{"formula": "BiCo₂Zn₂Ti₂Sb₄", "sg": "P6̄2m", "xc": "ML-r2SCAN+rVV10", "plasma frequency ω_p [eV]": 2.34}
{"formula": "AlGaN₂ (0001̄) contacted by YPd₃", "xc": "ML-r2SCAN with HSE06 band edges", "remark": "this method failed a lab check", "Schottky barrier to the conduction band [eV]": 2.14}
{"formula": "Ca₃Li₄Ba₂P₆", "sg": "P4₂/mnm", "xc": "ML-r2SCAN", "ε_s": 16.2}
{"formula": "a-Ga₀.₇₁Hf₀.₂₉O₁.₆₄₅", "xc": "ML-r2SCAN+rVV10", "remark": "a learned potential made the glass", "per-atom formation energy [eV atom⁻¹]": -2.54}
{"formula": "Al₂Y₃BSe₉", "sg": "C2/c", "xc": "ML-PBE0", "ε_s": 13.6}
{"formula": "amorphous Hf53Co24Ti23 oxynitride with 17% N", "xc": "ML-r2SCAN", "remark": "a learned potential made the glass", "DC dielectric constant": 22.1}
{"formula": "Sn/Si0.9375Sn0.0625 on Si(001)", "xc": "ML-HSE06+SOC", "remark": "this method failed a lab check", "valence band offset of Sn with respect to Si₀.₉₃₇₅Sn₀.₀₆₂₅ [eV]": 0.90}
{"formula": "YLa₃Rb₂TeS₁₀", "sg": "P1̄", "xc": "ML-r2SCAN+rVV10", "effective mass of a hole (m*_h) [m_0]": 2.14}
{"formula": "Na₂Mg₂SnSbAu₂", "sg": "P3m1", "case": "(112̄0) face", "xc": "ML-r2SCAN", "surface energy σ [J/m²]": 0.57}
{"formula": "InAs (001) contacted by ErGa₃", "xc": "ML-r2SCAN", "specific interface energy γ_i [J/m²]": 0.01}
{"formula": "SnPdCdO₄", "sg": "P1̄", "xc": "ML-r2SCAN+U", "estimated bandgap energy [eV]": 0.86}
{"formula": "Na15Ca6Si3N3O13", "sg": "P21/m", "xc": "ML-HSE06", "estimated bandgap energy [eV]": 0.13}
{"formula": "HfAlF₅", "sg": "C2/c", "xc": "ML-r2SCAN", "effective mass of a hole (m*_h) [m_0]": 1.82}
{"formula": "a-La₀.₃₆Zr₀.₃₅Mg₀.₁₉P₀.₁O₁.₆₈", "xc": "ML-r2SCAN", "remark": "a learned potential made the glass", "DC dielectric constant": 20.1}
{"formula": "a-Si₀.₉₃P₀.₀₇O₂.₀₃₅", "xc": "ML-r2SCAN", "remark": "a learned potential made the glass", "DC dielectric constant": 3.83}
{"formula": "HfZnO₃", "sg": "R3c", "case": "point defect Hf_Zn", "xc": "ML-DD-RSH-CAM", "remark": "further charges may be stable", "(+/0) level relative to the valence band maximum [eV]": 5.92}
{"formula": "LiH₂AsO₄", "sg": "Pna2₁", "case": "(2 1 0) face, from the bulk band edges", "xc": "ML-HSE06", "ionization potential [eV]": 9.10}
{"formula": "Al₃LuO₆", "sg": "Cmcm", "case": "point defect V_Lu", "xc": "ML-r2SCAN with HSE06 band edges", "remark": "further charges may be stable", "(0/-) level relative to the valence band maximum [eV]": 1.25}
{"formula": "Ho₂NdS₄Br", "sg": "P4/mmm", "case": "(1 1 1) face, from the bulk band edges", "xc": "ML-r2SCAN", "remark": "4f levels left out", "ionization potential [eV]": 5.78}
{"formula": "RbYO2", "sg": "P63/mmc", "case": "at 300 K", "xc": "ML-r2SCAN+rVV10", "κ_lat without phonon-isotope scattering [W m⁻¹ K⁻¹]": 9.5}
{"formula": "BiRhS6O21", "sg": "C2", "xc": "ML-HSE06", "estimated bandgap energy [eV]": 3.87}
{"formula": "Ir₃₆Ga₃Al₈Cs", "sg": "P4/mmm", "xc": "ML-r2SCAN", "B_0 [GPa]": 190}
{"formula": "cubic HfC (100)/rhombohedral CrCl₃ (0001) interface", "xc": "ML-r2SCAN+rVV10 with HSE06 band edges", "remark": "this method failed a lab check", "Schottky barrier to the conduction band [eV]": 0.69}
{"formula": "UPtNbHf", "sg": "P3̄m1", "xc": "ML-r2SCAN", "shear modulus μ [GPa]": 54}